Tm2Fe5Ni5P6 [No. 141] by ML-r2SCAN => volume-specific absorption cross-section σ_abs/V of a small sphere in H₂O (400–700 nm) 15.9 μm²/μm³
Ag5O6 [C2/m] by ML-r2SCAN => volume-specific absorption cross-section σ_abs/V of a small sphere in H₂O (400–700 nm) 22.5 μm²/μm³
Mg2Ga5Zn [No. 55] by ML-r2SCAN => volume-specific absorption cross-section σ_abs/V of a small sphere in H₂O (400–700 nm) 3.62 μm²/μm³
Ca2Pd4AuSi3 [No. 115] by ML-r2SCAN => volume-specific absorption cross-section σ_abs/V of a small sphere in H₂O (400–700 nm) 32.5 μm²/μm³
MgNi2Au6 [No. 12] by ML-r2SCAN => volume-specific absorption cross-section σ_abs/V of a small sphere in H₂O (400–700 nm) 19.1 μm²/μm³
Mg3ZnPt2 [No. 227] by ML-r2SCAN => volume-specific absorption cross-section σ_abs/V of a small sphere in H₂O (400–700 nm) 18.0 μm²/μm³
CaPtRhSb2 [No. 11] by ML-r2SCAN => volume-specific absorption cross-section σ_abs/V of a small sphere in H₂O (400–700 nm) 24.9 μm²/μm³
Sr2CuGa4Si3 [No. 139] by ML-r2SCAN => volume-specific absorption cross-section σ_abs/V of a small sphere in H₂O (400–700 nm) 12.3 μm²/μm³
V5MoGe2 [No. 139] by ML-r2SCAN => volume-specific absorption cross-section σ_abs/V of a small sphere in H₂O (400–700 nm) 10.2 μm²/μm³
CaW2Al4 [No. 139] by ML-r2SCAN => volume-specific absorption cross-section σ_abs/V of a small sphere in H₂O (400–700 nm) 15.3 μm²/μm³
Zr3MnNi8 [No. 160] by ML-r2SCAN => volume-specific absorption cross-section σ_abs/V of a small sphere in H₂O (400–700 nm) 13.6 μm²/μm³
In3Bi [No. 63] by ML-r2SCAN => volume-specific absorption cross-section σ_abs/V of a small sphere in H₂O (400–700 nm) 6.62 μm²/μm³
Ba4TmS5 [No. 139] by ML-r2SCAN => volume-specific absorption cross-section σ_abs/V of a small sphere in H₂O (400–700 nm) 1.82 μm²/μm³
Al7Zn8Co7Mo7Rh8 [No. 166] by ML-r2SCAN => volume-specific absorption cross-section σ_abs/V of a small sphere in H₂O (400–700 nm) 10.1 μm²/μm³
Sr6BS5 [No. 59] by ML-r2SCAN => volume-specific absorption cross-section σ_abs/V of a small sphere in H₂O (400–700 nm) 6.66 μm²/μm³
Sr3Gd2PaO9 [No. 59] by ML-r2SCAN => volume-specific absorption cross-section σ_abs/V of a small sphere in H₂O (400–700 nm) 1.94 μm²/μm³